Surrogate-model predictions

Crystal, Symmetry, Case, Theory, Result
SiC, -, "Fe_C + V_C complex [+1], 3C", estimated HSE06, kinetic barrier to long-range diffusion 5.83 eV
Si2N2O, Cmc21, "migration of interstitial Ru, orthorhombic, charge +1", ML-predicted HSE06, migration energy 0.62 eV
fcc Ni, -, F substituting Ni and migrating via a Ni vacancy, ML-estimated r2SCAN, rate-limiting migration barrier 0.94 eV
CdTe, F-43m, "interstitial N diffusion, zinc-blende, charge -3", ML-r2SCAN, activation energy for migration 1.41 eV